Estimates, from a fitted model

# ML-estimated C11 [gigapascals]; ML-estimated Debye temperature [K]; ML-estimated polycrystalline bulk modulus [GPa]; ML-estimated CTE [10⁻⁶/K]; ML-estimated modulus of elasticity [GPa]
Fe2 O12 Si3 Sr3 is 240, 597, 140, 7.2, 182
ZrC0.235Fe0.705 is 220, 364, 140, 9, 168
Ca2 Ni1 Sn3 is 100, 252, 54, 16, 75
FeBrF is 80, 230, 36, 16, 45.3
CaSnF4 is 100, 283, 36, 22, 51
Ba(LiO)2 is 120, 414, 71, 18, 103
Ce0.4Gd0.6 is 47, 148, 28, 11, 42.5
MgSnO3 is 320, 565, 160, 8.0, 228
Br1 Co1 F1 (P4/nmm) is 90, 218, 29, 18, 38.7
Ir3 La1 Si2 is 340, 376, 200, 8, 270
ZrC0.8O0.2 is 440, 654, 220, 7.8, 381
Mo3Sb6.6Te0.4 is 180, 285, 110, 11, 152
SmCuPO is 220, 352, 120, 12, 149
NaGaF4 is 90, 372, 51, 16, 59
Gd2Hf2S2O5 is 240, 375, 130, 7.0, 176
RbLiMoO4 (rubidium lithium molybdate) is 49, 248, 24, 29, 30.8
Mn0.644Ag0.276O is 170, 350, 130, 10, 101
Ni3.04Ge0.572Al0.308Ta0.08 is 270, 444, 200, 12, 234
Cs3 F9 K4 Pd1 is 53, 236, 31, 28, 36.4
Zn0.04Li0.96 is 15, 303, 13, 44, 9.7
Cu0.9977Rh0.0023 is 170, 344, 140, 16, 128
LaNi1.92Ir0.08B2C is 270, 476, 170, 9, 188
Fe6 Ge2 Si3 is 280, 472, 170, 13, 216
As1 In1 S4 is 36, 203, 21, 13, 29.2